Neural-network predictions for real and hypothetical materials (not first-principles results).

FeNi4Pt4Rh7O24 (space group R3, #146) by ML-r²SCAN+U and HSE06 → optical anisotropy Δn 0.027
YCo5P3 (space group Pnma, #62) by ML-r2SCAN → ΘD 574 K
FeAl2Ge (space group Immm, #71) by ML-r2SCAN → longitudinal sound velocity 6.19 km/s
Sc3GaO6 (space group Cmc21, #36) by ML-r2SCAN → αe 3.63